# Approximate values from a learned model (not simulated directly)

With ML-r²SCAN+D3, we obtain for melt-quenched amorphous MgGeSe (atomic ratio Mg:Ge:Se = 7:33:60) (remark: a learned potential made the glass) a formation energy per atom (ΔE_f) of -0.28 eV per atom.
With ML-DFT-r2SCAN, we obtain for the (0 1 0) orthorhombic manganese nickel beryllium boride Mn15Ni47BeB surface (Imm2, #44) a vacuum work function of 4.53 eV.